ML-r2SCAN+rVV10 gives a Pm$\bar{3}$m YAg (100)/Fddd TiSi$_2$ (111) stack (remark: this method failed a lab check) an ideal work of separation (W$_{sep}$) of 3.06 J/m2.
ML-RPBE gives the (111) facet of CaSb$_3$ (#221) an adsorption energy of atomic nitrogen at the GGA-RPBE level of 1.33 eV.
ML-DFT (r2SCAN) gives AlZr$_3$Sn$_2$S$_3$ (#59) a formation energy of -1.15 eV/atom.
ML-r2SCAN with HSE06 band edges gives Zn incorporated on the Se sublattice in BiAl2Se4 (No. 126) (remark: further charges may be stable) a donor level (+/0) above E$_v$ of 1.60 eV.
ML-HSE06+SOC predicts that the junction between In$_{0.625}$Al$_{0.25}$Ga$_{0.125}$As and GaAs$_{0.3125}$Sb$_{0.6875}$, pseudomorphic on InP(001) (remark: this method failed a lab check) has a CBM of GaAs$_{0.3125}$Sb$_{0.6875}$ relative to In$_{0.625}$Al$_{0.25}$Ga$_{0.125}$As of 0.39 eV.
ML-DFT (r2SCAN) gives the (111) facet of FeNi$_9$Pt$_2$ (#123) a workfunction of 4.86 eV.
an ML model of the study of adsorption in HSE06 (starting from r2SCAN's structures) gives the (101) facet of Zn$_4$MoN$_4$ (#4) an adsorption energy E$_{ads}$ of H at the HSE06 level of -0.72 eV.
ML-r2SCAN+rVV10 with HSE06 band edges gives Zn replacing As in CeAs$_2$ (#14) (Δμ at the growth limit of lowest defect ΔH$_f$) (remark: further charges may be stable) a formation energy (E$_F$ = E$_g$/2) of 1.30 eV.
ML-r2SCAN+rVV10 predicts that C10H10F4N3IrO (Cc) has a predicted energy band gap of 2.20 eV.
ML-hybrid DFT (HSE06) predicts that a Sn self-interstitial in MnSn$_2$O$_6$ (#60) (remark: further charges may be stable) has a donor level (+/0) above E$_v$ of 2.95 eV.
ML-r2SCAN+rVV10 gives Fm-3m LuS(100) on P63/mcm Mn5Ge3(10-10) (remark: this method failed a lab check) an ideal work of separation (W$_{sep}$) of 1.82 J/m2.
ML-DFT (r2SCAN) predicts that Ti$_3$Cd$_2$SnO$_9$ (#161) has a formation energy of -2.49 eV/atom.